1. amorphous AsTeS (atomic ratio As:Te:S = 21:17:62): ML-r²SCAN+D3 (remark: a learned potential made the glass) form. energy 0.01 eV atom⁻¹
2. amorphous Al–Si–La–O (21.3 at.% Al, 12.7 at.% Si, 3.4 at.% La and 62.5 at.% O): ML-DFT (r2SCAN) (remark: a learned potential made the glass) form. energy -3.11 eV atom⁻¹
3. amorphous La48Sr32Te20 oxide: ML-DFT (r2SCAN) (remark: a learned potential made the glass) form. energy -2.86 eV atom⁻¹
4. amorphous GeSbTeS (atomic ratio Ge:Sb:Te:S = 4:12:22:62): ML-r²SCAN+D3 (remark: a learned potential made the glass) form. energy -0.01 eV atom⁻¹
5. amorphous Al38Mg34Sb28 oxynitride with 34% N: ML-DFT (r2SCAN) (remark: a learned potential made the glass) form. energy -2.01 eV atom⁻¹
6. amorphous Al46Mg43Si11 oxide: ML-DFT (r2SCAN) (remark: a learned potential made the glass) form. energy -3.00 eV atom⁻¹
7. amorphous Mg–Al–Si–Ti–O (14.5 at.% Mg, 12.5 at.% Al, 8.9 at.% Si, 4.4 at.% Ti and 59.8 at.% O): ML-DFT (r2SCAN) (remark: a learned potential made the glass) form. energy -3.02 eV atom⁻¹
8. amorphous AsSbS (atomic ratio As:Sb:S = 4:24:72): ML-r²SCAN+D3 (remark: a learned potential made the glass) form. energy -0.08 eV atom⁻¹